Estimated by a model fitted to DFT

Q: What does surrogate r2SCAN give for the H interstitial, q = +1 in In2O3 in Ia-3 (bixbyite)?
A: The diffusion barrier is 0.84 eV.

Q: What does estimated HSE06 give for a Zr interstitial beside a S_O substitution in monoclinic ZrO2 in P21/c (remark: shallow levels aren't counted)?
A: The E(+1/0) − E_VBM is 4.43 eV.

Task: estimate the ML-estimated HSE06 result for a nearest-neighbor pair of interstitial Li and Si on the Al site in α-Al2O3.
Answer: complex binding energy, Si_Al(+1) + Li_i(+1) → Si_Al–Li_i(+2) -0.36 eV

Task: estimate the ML-predicted HSE06 result for a nearest-neighbor pair of P in place of one C atom and a Bi_C substitution in 3C-SiC in F-43m.
Answer: binding energy (positive if they attract) (Bi_C(+1) + P_C(+1) → Bi_C–P_C(+2)) -0.53 eV

Q: What does surrogate HSE06 give for a Ta atom occupying a Hf site next to Ti in place of one Zr atom in HfZrO4 in Pc (an ordered alloy) (remark: shallow levels aren't counted)?
A: The transition level below conduction band (+1/0) is 1.97 eV.

Task: estimate the ML-predicted HSE06 result for the F_Ge-Na_i pair in germanium (remark: shallow levels aren't counted).
Answer: thermodynamic charge transition level (0/-1) from the valence band 0.71 eV

Task: estimate the estimated HSE06 result for an extra, interstitial manganese atom beside tin at a silicon site in HfSiO4 in I41/amd (remark: shallow levels aren't counted).
Answer: position of the +2/+1 level above the VBM 3.05 eV

Q: What does surrogate DFT-HSE06 give for a defect pair of interstitial vanadium and interstitial chromium in monoclinic hafnium oxide (remark: shallow levels aren't counted)?
A: The triple acceptor level (2−/3−) above E_v is 5.68 eV.

Task: estimate the ML-HSE06 result for one Ba atom in place of a host Ca atom next to N on the F sublattice in fluorite CaF2.
Answer: charge-conserving binding energy for Ba_Ca(0) + N_F(0) → Ba_Ca–N_F(0) 0.45 eV

Task: estimate the ML-estimated HSE06 result for a nearest-neighbor pair of an extra, interstitial oxygen atom and rhenium at a molybdenum site in bulk 2H-MoS2 (remark: shallow levels aren't counted).
Answer: +1/0 level relative to the VBM 1.04 eV

Task: estimate the ML-HSE06 result for the N interstitial adjacent to one Ga atom in place of a host Si atom in alpha-quartz SiO2 (remark: shallow levels aren't counted).
Answer: transition level below conduction band (+1/0) 5.92 eV

Task: estimate the estimated HSE06 result for a complex of Ba replacing a Ga atom and interstitial O in β-Ga2O3.
Answer: pair binding energy at total charge 0 1.19 eV

Task: estimate the ML-predicted HSE06 result for F substituting for P paired with a P interstitial in cubic GaP.
Answer: pair binding energy (F_P(0) + P_i(0) → F_P–P_i(0)) 2.41 eV

Task: estimate the ML-estimated HSE06 result for a Fe atom occupying a Sn site paired with substitutional S on the O sublattice in α-SnO.
Answer: neutral binding energy 0.13 eV

Q: What does ML-HSE06 give for Ca on Sc's site next to interstitial N in bixbyite Sc2O3 (remark: shallow levels aren't counted)?
A: The ε(0/-1) above the valence band maximum is 2.92 eV.

Task: estimate the ML-HSE06 hybrid DFT result for Sb on Ga's site next to interstitial vanadium (V, which isn't a vacancy) in InGaZnO4 in P2/m (an ordered alloy) (remark: shallow levels aren't counted).
Answer: transition level above valence band (+5/+4) 1.33 eV

Task: estimate the surrogate HSE06 result for Ti on the Si sublattice immediately neighbouring substitutional F on the O site in Si2N2O in Cmc21 (remark: shallow levels aren't counted).
Answer: transition level above valence band (-1/-2) 5.47 eV

Task: estimate the ML-HSE06 result for the nearest-neighbour pair of an extra O atom between lattice sites and a single O atom replacing S in bulk 2H-WS2.
Answer: binding energy with the Fermi level at mid-gap 0.57 eV

Q: What does ML-HSE06 give for the nearest-neighbour pair of O at an interstitial site and Ag at a site normally held by Si in beta-Si3N4?
A: The energy lowering upon pairing, Ag_Si(-2) + O_i(-1) → Ag_Si–O_i(-3) is 0.34 eV.

Task: estimate the estimated HSE06 result for Na on Ge's site next to Ni on Ge's site in quartz-type GeO2 (remark: shallow levels aren't counted).
Answer: +2/+1 level, VBM-referenced 0.2 eV

Task: estimate the estimated HSE06 result for a vacant O site as a nearest neighbour of the Li-on-Zr substitution in zircon (ZrSiO4) (remark: shallow levels aren't counted).
Answer: transition level above valence band (-1/-3) 4.6 eV

Q: What does ML-predicted HSE06 give for Ba on Ti's site next to interstitial F in anatase TiO2 in I41/amd (remark: shallow levels aren't counted)?
A: The transition level for -1/-3 relative to the VBM is 1.88 eV.

Task: estimate the surrogate HSE06 result for Li on the Zn sublattice paired with an extra Co atom between lattice sites at nearest-neighbour distance in zincite (ZnO).
Answer: complex binding energy, Li_Zn(-1) + Co_i(+2) → Li_Zn–Co_i(+1) 1.63 eV

Task: estimate the surrogate HSE06 result for Al on Ga's site next to N on Ga's site in wurtzite GaN.
Answer: neutral-state association energy 0.21 eV

Q: What does estimated HSE06 give for a complex of the Mg_Al substitutional defect and a single Sc atom replacing Al at nearest-neighbour separation in wurtzite AlN in P63mc (remark: shallow levels aren't counted)?
A: The (0/-1) level measured from the valence band maximum is 0.72 eV.

Q: What does ML-HSE06 give for Ge on Si's site next to Na on Si's site in c-Si?
A: The binding energy for E_F pinned at the conduction band's bottom is 0.22 eV.

Task: estimate the ML-predicted HSE06 result for the 1NN complex of Al substituting for Y with a single C atom replacing Y in bixbyite Y2O3.
Answer: pair binding energy at total charge +3 1.01 eV

Task: estimate the ML-estimated HSE06 result for the first-neighbour pair formed by an empty Sr lattice site and an interstitial Cl atom in tetragonal SrTiO3 (remark: shallow levels aren't counted).
Answer: transition level above valence band (-2/-3) 2.93 eV

Task: estimate the ML-estimated HSE06 result for one O atom in place of a host Sb atom in the first coordination shell of substitutional Ga on the Sb site in zinc-blende GaSb in F-43m.
Answer: energy lowering upon pairing, Ga_Sb(-2) + O_Sb(-1) → Ga_Sb–O_Sb(-3) -0.02 eV

Task: estimate the ML-r2SCAN result for As migration by the interstitial mechanism in WSe2 in P63/mmc (bulk 2H, charge -1).
Answer: rate-limiting migration barrier 1.1 eV

Q: What does ML-estimated HSE06 give for the Si_O substitutional defect and substitutional Ca on the Be site side by side in wurtzite BeO?
A: The binding energy in the neutral charge state is 1.38 eV.

Task: estimate the ML-predicted HSE06 result for hafnium substituting for gallium paired with a Si_Ga substitution in zinc-blende GaAs in F-43m.
Answer: binding energy (positive if they attract) (Fermi level at the valence band's top) -0.27 eV